Machine-learning estimates, not calculations

{"compound": "orthorhombic YF3", "system": "Pt_i migration, q = +2", "method": "ML-DFT-r2SCAN", "migration barrier [eV]": 1.96}
{"compound": "monoclinic HfO2", "space_group": "P21/c", "system": "Se on O's site next to interstitial H", "method": "ML-DFT-HSE06", "pairing energy for Se_O⁺² + H_i⁺¹ → (Se_O–H_i)⁺³ (isolated defects minus complex) [eV]": -0.05}
{"compound": "bixbyite In2O3", "space_group": "Ia-3", "system": "P on In's site next to P on O's site", "method": "surrogate DFT-HSE06", "pairing energy for P_In⁺² + P_O⁺¹ → (P_In–P_O)⁺³ (isolated defects minus complex) [eV]": 1.36}
{"compound": "cubic GaAs", "system": "nearest-neighbor Vac_Ga–Na_Ga pair", "method": "estimated DFT-HSE06", "remark": "shallow levels aren't counted", "ε(-1/-2) − E_v [eV]": 0.61}
{"compound": "rutile (TiO2)", "system": "nearest-neighbor Zr_Ti–Si_Ti pair", "method": "ML-estimated DFT-HSE06", "pairing energy for Si_Ti⁰ + Zr_Ti⁰ → (Si_Ti–Zr_Ti)⁰ (isolated defects minus complex) [eV]": -0.03}
{"compound": "α-quartz SiO2", "system": "nearest-neighbor Te_O–Cd_Si pair", "method": "estimated DFT-HSE06", "pairing energy for Cd_Si⁰ + Te_O⁺¹ → (Cd_Si–Te_O)⁺¹ (isolated defects minus complex) [eV]": 5.15}
{"compound": "4H-SiC", "space_group": "P63mc", "system": "Si on C's site next to a vacancy of C", "method": "ML-DFT-HSE06", "pairing energy for Si_C⁰ + Vac_C⁰ → (Si_C–Vac_C)⁰ (isolated defects minus complex) [eV]": 1.21}
{"compound": "bixbyite Sc2O3", "system": "S_i migration, q = +2", "method": "ML-estimated DFT-HSE06", "migration barrier [eV]": 1.63}